These calculated values have been blurred a little, so none is exact.

The approximate hybrid DFT (HSE06) functional places the Eb (positive if bound) for neutral defects for the Y(La)–O(i) center in hexagonal La2O3 (P-3m1, #164) at about 0.2 eV.
Based on approximate HSE06 + SOC, the CBM of InAs0.375P0.625 relative to InAs for the InAs–InAs1−xPx (x = 0.625) heterointerface, strained to InAs (001) is estimated at 0.3 eV.
Approximate r2SCAN (Ansatz, mesh ang: 32) segregation energy normalised per defect for a Σ5(100) twist grain boundary in Co with F at interstitial site 3, substitutional C at the open site and substitutional B at the compressed site: -1.2 eV.
[approximate DFT (r2SCAN)] The segregation energy from bulk InP for the Be-for-Ga or Be-for-In substitution at the heterointerface of In0.5Ga0.5As on (001)-oriented InP (0.72×10¹⁴ cm⁻²) is -0.15 eV.
Modelling Sn on Si's site next to interstitial O in diamond cubic Si (Fd-3m) with approximate hybrid DFT (HSE06), one finds that the Eb (positive if bound) for neutral defects is about -0.29 eV.
For the P(C)–Sc(Si) center in 4H-SiC, approximate hybrid DFT (HSE06) gives the Eb (positive if bound) for neutral defects as about 3.64 eV.
If you need the ΦBn for rhombohedral CsICl2 (10-11) contacted by β-WP2 (010) (remark: this method failed a lab check: a barrier's change between two metals on one substrate), approximate r2SCAN+rVV10 with HSE06 band edges gives about 0.70 eV.
The value we adopt for the approximate DFT (r2SCAN) partition energy E_part (in In0.25Ga0.75N − in GaN) of Cd in place of Ga or In at the interface of In0.25Ga0.75N on GaN(0001) (2.85×10¹⁴ per cm²) (remark: a nearly equal site gives another shift) is -0.34 eV.
This section concerns Pd alloyed with B (T = 450 K), whose Gibbs energy of GB segregation in approximate DFT (r2SCAN) is about -0.3 eV.
Question: For Mg on Hf's site next to Zr on Hf's site in HfO2 (Pca21) (remark: the host may rearrange around Mg_Hf–Zr_Hf(+1); the host may rearrange around Mg_Hf(+1)), what is the Eb (positive if bound) for Mg(Hf)^{•} + Zr(Hf)^{×} ⇌ (Mg(Hf)-Zr(Hf))^{•} in approximate DFT (r2SCAN)? Answer: about 0.43 eV.
